Pd5Be4As (P6222), (10-10) surface by an ML model of the study of adsorption in HSE06+D4 (starting from r²SCAN's structures) => CO adsorption energy (HSE06+D4) -1.38 eV
Be2Ga3CuSi9P2N20 (C2/c, monoclinic), (110) facet by ML-DFT-r2SCAN => r²SCAN adsorption energy of O 0.17 eV
ZnIr4Ga3 (Im-3m, cubic), (110) facet by ML-RPBE => DFT-RPBE OH adsorption energy 0.37 eV
CoCu2Bi2P3Ru (P3m1, trigonal), (10-11) facet by an ML model of the study of adsorption in HSE06 (starting from r²SCAN+rVV10's structures) => hydrogen adsorption energy calculated with the HSE06 hybrid functional -0.29 eV
NaCu5Br12 (P-1), (-111) surface by an ML model of the study of adsorption in HSE06+D4 (starting from r²SCAN+rVV10's structures) => CO adsorption energy (HSE06+D4) -0.21 eV
Ba2IrPt (Pnma, orthorhombic), (100) facet by an ML model of the study of adsorption in HSE06+D4 (starting from r²SCAN's structures) => H adsorption energy (HSE06+D4) -0.74 eV
RhRuBi2 (P2_1, monoclinic), (100) facet by ML-RPBE => RPBE adsorption energy of H -0.11 eV
TaRuPt2 (P4/mmm, tetragonal), (111) facet by an ML model of the study of adsorption in HSE06 (starting from r²SCAN's structures) => CO adsorption energy (HSE06) -2.18 eV